Formula	Space group	System	Theory	Remark	Result
ZrTi/a-HfSiO₄	-	-	ML-r2SCAN	a learned potential made the glass; this method failed a lab check	Φ_m,eff 3.9 eV
Mg7Ag2In	P3m1	neutral In vacancy, In-rich	ML-r2SCAN	-	energy of formation 1.3 eV